# ML estimates for materials that may not exist (not calculations)

We ran ML-r2SCAN+rVV10 on the tetragonal HgAg2YTe3S(101) surface (space group P4/mmm) and found that its work function is 5.25 eV.

We ran ML-DFT (r2SCAN) on the (131) surface of Ti2NbSnN (space group Cmcm) and found that its surface energy γ is 1.55 J/m2.

When non-crystalline FeAlB (atomic ratio Fe:Al:B = 36:29:35) is calculated with ML-DFT (r2SCAN) (remark: a learned potential made the glass; the modulus is about 15% above a fully relaxed glass's), the Young's modulus E is 189 GPa.

We ran ML-DFT (r2SCAN) on monoclinic Er4CaSi5O17 (space group P21/m) and found that its effective mass (holes) is 7.5 m₀.

When the cubic AlY3HfN3(100) surface (space group Pm-3m) is calculated with an ML model of the study of adsorption in HSE06 (starting from r2SCAN's structures), the carbon adsorption energy calculated with the HSE06 hybrid functional is 1.37 eV.

When hexagonal Bi3Gd (space group P63/mmc) is calculated with ML-DFT (PBEsol), the bulk modulus B_0 is 56 GPa.

When a-HfO2 with an Y3Ga metal gate is calculated with ML-DFT (r2SCAN) (remark: a learned potential made the glass; this method failed a lab check), the effective workfunction Φ_eff is 3.27 eV.

When the rhombohedral Cu3SrS3(11-23) surface (space group R-3) is calculated with ML-DFT (r2SCAN), the work function is 4.58 eV.